At the ML-r2SCAN+rVV10 on a learned potential's paths level, sulfur hopping between interstitial positions in ordered HgTe0.875S0.125 (F-43m) (path: the easiest) shows a migration barrier of 0.44 eV.
At the ML-DFT-r2SCAN level, Hf2Ni3Sb3 (Pmmm) shows a plasma frequency of 3.68 eV.
According to ML-DFT-r2SCAN, a dilute Mg dopant in iridium (Ir) (Fm-3m) has a heat of solution from its element of -0.77 eV.
According to ML-r2SCAN+rVV10, C4H8N2O6U (C2/c) has an estimated band gap of 2.69 eV.
At the ML-r2SCAN+D4 level, Zn(NO3)2 (Pa-3) shows an estimated band gap of 3.85 eV.
According to ML-r2SCAN+rVV10, 1L MoTe2 on a NbSe2 electrode has a unrelaxed work of separation of 0.35 J/m².
At the ML-HSE06 + spin-orbit coupling level, the In0.75Al0.25P/In0.375Ga0.625As heterojunction on a (001) In0.5Al0.5As0.375P0.625 substrate (remark: this method failed a lab check) shows an electron barrier from the first layer into the second of -0.59 eV.
According to ML-r2SCAN+rVV10, Cl8Cs4I5KSn3 (P-1) has a hole mass of 1.01 m_e.
According to ML-r2SCAN+rVV10, I2Mg4S3 (I-4m2) has a bulk modulus of 31.8 GPa.
At the ML-DFT-HSE06 level, CsF6LiRb2 (P-1) shows an estimated band gap of 3.55 eV.
At the ML-r2SCAN+rVV10 level, Li6O2Te (P31m) shows a hole mass of 1.21 m_e.
According to ML-DFT-r2SCAN, the VIr3/BP(110) interface has an interface energy of 1.77 J/m².
According to ML-r2SCAN+rVV10, ReB2(10−10) (rhenium diboride structure) covered by Nb(110) (remark: this method failed a lab check) has a work of separation of 5.48 J/m².
According to ML-DFT-r2SCAN, In4RaTe7 (Pc) has a shear modulus of 8.5 GPa.
According to ML-DFT-r2SCAN, amorphous SiO2/HfO2 with a mixed-oxide dipole layer (50% Ba, 50% Pa) (remark: a learned potential made the glass; this method failed a lab check; the HfO2 is largely crystalline) has a threshold shift of -0.688 V.
According to ML-DFT-r2SCAN, Ag2CsGaRb2S3Se (P21/c) has a formation energy of -0.99 eV/atom.